Surrogate-model predictions

According to ML-r2SCAN, a RhTe2 contact to Si(100) has an interface energy E_int of 0.53 J m-2.

At the ML-r2SCAN level, Ti3SiC2 on 3C-SiC(110) shows an interface energy E_int of 1.10 J m-2.